Machine-learning estimates, not calculations

A single K interstitial next to a single Se atom replacing Si in zinc-blende SiGe (an ordered alloy) was studied in surrogate HSE06, where its binding energy of the complex formed via Se_Si(0) + K_i(+1) + e⁻ → Se_Si–K_i(0) equals 0.46 eV.

Cr atom at an interstitial site in the +3 charge state in GaAs (zinc-blende) was studied in surrogate r2SCAN, where its migration barrier equals 1.31 eV.

Within surrogate r2SCAN, migration of interstitial Pd in GeO2 (P42/mnm) (rutile, charge 0) is found to have a migration enthalpy of 0.39 eV.

The nearest-neighbour configuration of Ga occupying one Y site and the Ni interstitial in cubic Y2O3 (Ia-3) was studied in estimated HSE06 (remark: shallow levels aren't counted), where its ε(+3/+2) − E_V equals 0.61 eV.

The As_C-B_C complex in 3C-SiC was studied in estimated HSE06 (remark: shallow levels aren't counted), where its position of the +1/0 level above the VBM equals 0.48 eV.

Within estimated hybrid DFT (HSE06), a substitutional vanadium atom neighboring a substitutional S atom in diamond (carbon) (remark: shallow levels aren't counted) is found to have a transition level above valence band (+1/0) of 3.91 eV.

Within ML-HSE06, the nearest-neighbour pair of the Na-on-Mg substitution and one S atom in place of a host O atom in rock-salt MgO (remark: shallow levels aren't counted) is found to have a thermodynamic +1/0 level above the valence band of 1.09 eV.

Within ML-estimated HSE06, a complex of a single C interstitial and the Cr interstitial at nearest-neighbour separation in diamond cubic Si (Fd-3m) (remark: shallow levels aren't counted) is found to have a transition level above valence band (+1/0) of 0.25 eV.

The Cu_i-F_i complex in monoclinic HfO2 (P21/c) was studied in surrogate HSE06 (remark: shallow levels aren't counted), where its transition level above valence band (0/-2) equals 5.06 eV.

The 1NN complex of a vacancy left by a missing Ga atom with Re at a site normally held by Ga in hexagonal GaN was studied in ML-HSE06, where its pair binding energy (Re_Ga(+1) + v_Ga(-2) → Re_Ga–v_Ga(-1)) equals 2.7 eV.

Substitutional tantalum on the beryllium site neighboring the vanadium interstitial in wurtzite beryllium monoxide (P6_3mc) was studied in ML-predicted hybrid DFT (HSE06), where its binding energy (Ta(Be) (q = +1) + vanadium(i) (q = 0) ⇌ (Ta(Be)-vanadium(i)) (q = +1), energy cost of separating the pair) equals 2.02 eV.

Hafnium replacing a zinc atom next to a silicon atom occupying a zinc site in wurtzite ZnO was studied in ML-HSE06 (remark: shallow levels aren't counted), where its +4/+3 thermodynamic level (from VBM) equals 2.14 eV.

Within ML-HSE06, the V_Al-V_Al complex in 2H-AlN is found to have a binding energy of the pair in charge state -4 of -1.03 eV.

Within ML-predicted HSE06, the nearest-neighbour configuration of a single Mn interstitial and one Zn atom in place of a host Hf atom in Hf0.5Zr0.5O2 in hafnia's polar orthorhombic form, with Hf and Zr in alternate (001) planes is found to have a charge-neutral pair binding energy of 6.01 eV.

W migration by the interstitial mechanism in ZnS (F-43m) (zinc-blende, charge +3) was studied in ML-r2SCAN, where its migration enthalpy equals 1.38 eV.

Within surrogate HSE06, the first-neighbour pair formed by Na occupying one Cu site and the Be-on-Cu substitution in cuprite Cu2O is found to have a binding energy (positive if they attract) (Fermi level at the conduction band's bottom) of 0.14 eV.

Within ML-HSE06, Pt(i)(+4) in rhombohedral LaAlO3 is found to have a migration enthalpy of 2.95 eV.

Interstitial Cl atoms [+3] in ZrO2 (P42/nmc) (tetragonal) was studied in ML-estimated r2SCAN, where its hopping barrier for long-range diffusion equals 1.8 eV.

Within ML-estimated HSE06, the Lu-on-Al substitution as a nearest neighbour of Nb substituting for Al in α-Al2O3 is found to have a binding energy for Lu_Al(0) + Nb_Al(+1) → Lu_Al–Nb_Al(+1) of 0.19 eV.

The interstitial Ba atom carrying total charge +2 in rhombohedral YOF was studied in estimated r2SCAN, where its migration barrier equals 2.01 eV.

F hopping via vacancies in TiO2 (I41/amd) (anatase, on O's site, paired with a vacancy of O, charge +3) was studied in surrogate r2SCAN, where its rate-limiting migration barrier equals 1.26 eV.

Interstitial iron diffusion in In2O3 (Ia-3) (bixbyite, charge 0) was studied in ML-r2SCAN, where its diffusion barrier equals 0.83 eV.

Cl on N's site next to Se on N's site in orthorhombic Si2N2O was studied in ML-HSE06 (remark: shallow levels aren't counted), where its +3/+1 level relative to the VBM equals 2.91 eV.

An extra Ni atom between lattice sites as a nearest neighbour of one F atom in an interstitial position in molybdenite (MoS2) (P63/mmc) was studied in ML-HSE06, where its binding energy evaluated at the conduction band's bottom equals 0.18 eV.